formula; symmetry; system; functional; remark; ionization energy [eV]
Mg2SnO4; P-3m1; (01-13) surface; ML-r2SCAN meta-GGA; -; 6.01
EuDyCuS3; Pnma; (001) facet; ML-r2SCAN meta-GGA; 4f levels left out; 2.76
Lu2TaCu2Ag3O9; P-1; (2-11) facet; ML-r2SCAN meta-GGA; -; 5.34
Y4CoO8; Cmmm; (151) facet; ML-r2SCAN meta-GGA; -; 5.27
NaYTiO4; C2/m; (001) surface; ML-r2SCAN meta-GGA; -; 5.97
Na3GeTeSe2; P2_1/c; (010) facet; ML-r²SCAN+rVV10; -; 4.48
Mg3Sc4In2Si3N12; P-1; (01-1) facet; ML-r²SCAN+rVV10; -; 4.46
Ca2Ga2O2Se3; P-3m1; (0001) facet; ML-r²SCAN+rVV10; -; 5.64
Sr4Mn3PdS12; Fmm2; (001) facet; ML-r²SCAN+U; -; 5.05
Hf2ON2; C2/m; (20-1) facet; ML-r²SCAN+rVV10; -; 6.11
AsOF; P2_12_12_1; (001) facet; ML-r²SCAN+D4; -; 6.88
EuAl2S4 (europium thioaluminate); Cccm; (110) facet; ML-r²SCAN+D4; -; 3.45